# Predictions of a model fitted to DFT for materials that may not exist (not first-principles results)

(110) Bi$_{3}$AlS$_{6}$ surface [Cmc2$_{1}$, orthorhombic]; an ML model of the study of adsorption in HSE06+D4 (starting from r²SCAN's structures); adsorption energy of S by HSE06+D4 0.50 eV
strontium fluoroberyllate [P2$_{1}$/c, monoclinic]; ML-r2SCAN meta-GGA; electronic permittivity 2.10
SrB4O7 [Pmn21], interstitial Sr; ML-r²SCAN with HSE06 band edges (remark: further charges may be stable); transition level above valence band (+1/0) 6.25 eV
CuZnBeGaS$_{4}$ [P222$_{1}$, orthorhombic], P$_{S}$ center; an ML model of the study of a defect (r²SCAN+rVV10, against HSE06's band edges) (remark: further charges may be stable); defect's formation energy in mid-gap, under the growth that favours it 0.57 eV
(310) ordered Cs$_{0.25}$Rb$_{0.75}$Br surface [Pm-3m, cubic]; ML-r²SCAN+rVV10; surface energy 0.25 J/m²
yttrium trifluoride [P6$_{3}$/m, hexagonal], Cr$_{Y}$ center; ML-r²SCAN with HSE06 band edges (remark: further charges may be stable); transition level above valence band (0/-1) 6.49 eV
AgGa$_{3}$As$_{2}$Se$_{2}$ [P-4m2, tetragonal], N$_{Se}$ center, at the defect's most favorable μ limit; ML-r²SCAN with HSE06 band edges (remark: further charges may be stable); formation energy with Fermi level in mid gap 2.61 eV
CaGd2Zn3Sb2O12 [P-1], (103) surface; ML-r2SCAN meta-GGA; surface energy 1.33 J/m²
amorphous germanium-antimony-tellurium-selenium (45 at.% Ge, 12 at.% Sb, 15 at.% Te and 28 at.% Se); ML-HSE06 hybrid DFT (remark: a learned potential made the glass); predicted gap without tail states 1.43 eV
CsBeVS$_{3}$ [P6$_{3}$/mmc, hexagonal], Va$_{S}^{0}$ center, S-rich limit; ML-r2SCAN meta-GGA; defect formation energy 3.33 eV
Fm-3m ZrO2(110) on C2/m In2Si2O7(111), fit 2; ML-r²SCAN+rVV10 with HSE06 band edges; valence offset (film less substrate) 0.70 eV
(201) Au$_{4}$Bi$_{2}$Se$_{9}$ surface [Pnma, orthorhombic], from the bulk band edges; ML-HSE06 hybrid DFT; ionization potential 5.65 eV
BaAu$_{3}$Zn$_{2}$ [Cmcm, orthorhombic]; ML-r2SCAN meta-GGA; bulk modulus 73 GPa
tetragonal SrO$_{2}$(001) on top of tetragonal Co$_{2}$B(101); ML-r²SCAN+rVV10 (remark: this method failed a lab check); work of separation 3.19 J/m²
Zn$_{3}$Ga$_{3}$Cu$_{3}$HgS$_{10}$ [P-4, tetragonal]; ML-r2SCAN meta-GGA; shear modulus 33.5 GPa
Rb$_{4}$Na$_{2}$ScReO$_{8}$ [P-1, triclinic]; ML-r2SCAN meta-GGA; hole mass 10.1 m_e
Na$_{2}$SiAs$_{2}$ [Ibam, orthorhombic]; ML-r²SCAN and r²SCAN+rVV10; static permittivity 12.6
ordered In$_{0.5}$Ga$_{0.5}$As [R3m, rhombohedral], V$_{Ga}^{0}$ center, Ga-rich limit; ML-r²SCAN+rVV10; defect formation energy 3.25 eV
(112) FeGaSi$_{4}$ surface [I4$_{1}$/amd, tetragonal]; ML-r2SCAN meta-GGA; adsorption energy of NH3 by r2SCAN -1.04 eV
(100) Hf$_{3}$Co$_{2}$Si$_{3}$ surface [Cmcm, orthorhombic]; ML-r2SCAN meta-GGA; work function 4.43 eV
Rb$_{3}$Al$_{2}$P$_{3}$ [P6/mmm, hexagonal]; ML-r²SCAN+rVV10; shear modulus 17.9 GPa
Rb$_{3}$Mn$_{2}$InCl$_{9}$ [P-3m1, trigonal]; ML-r²SCAN+U+rVV10; energy of formation -1.81 eV per atom
V$_{3}$FeW$_{3}$C$_{5}$ [R-3, rhombohedral]; ML-r2SCAN meta-GGA; energy of formation -0.23 eV per atom
Mg3Mn10Nb4Pt3O36 [Cm]; ML-r²SCAN+U and HSE06; electronic permittivity 5.38